1. P6_3mc GaN(10-10)/Pna2_1 MgTiN2(100) stack, lattice match 2: ML-r2SCAN+rVV10 with HSE06 band edges VBO (GaN relative to MgTiN2) 0.1 eV
2. amorphous Ta64Ba14Ge13Zn9 oxide: ML-r2SCAN+rVV10 (remark: a learned potential made the glass) mass density ρ_m 6.9 g/cm^3
3. Bi2Te3 (R-3m), Bi vacancy: ML-r2SCAN+rVV10 with HSE06 band edges (remark: further charges may be stable) acceptor ionization energy (0/1-) 0.1 eV
4. film of In on 6H-SiC(0001): ML-r2SCAN energy per unit interface area 1.6 J/m²
5. Fd-3m MgSc2S4(110)/I4/m Ba2CaWO6(112) stack, lattice match 3: ML-r2SCAN+rVV10 with HSE06 band edges VBO (MgSc2S4 relative to Ba2CaWO6) 1.5 eV
6. NpTaO4 (C2/c): ML-r2SCAN, with HSE06's ε∞ low-frequency dielectric constant 23
7. BiIrS (P213), Se on S's site, in the growth that favours it most: ML-r2SCAN with HSE06 band edges (remark: further charges may be stable) defect formation enthalpy with the Fermi energy at midgap 0.1 eV
8. Ho4TaNb3F32 (Cccm): ML-r2SCAN and HSE06 low-frequency dielectric constant 7
9. amorphous Si77Sc15Y8 oxide: an ML model of a learned potential ρ_mass 2.6 g/cm^3
10. P4/mmm K2PdCl4(100)/Cmc2_1 Cs2Se3(110) stack: ML-r2SCAN+rVV10 with HSE06 band edges VBO (K2PdCl4 relative to Cs2Se3) -1.6 eV
11. Ag4H10BaN8O6 (Cmc21): ML-r2SCAN+rVV10 shear modulus 10 GPa
12. Cl2NRbSr2 (P-3m1, #164): ML-r2SCAN+rVV10 shear modulus 23 GPa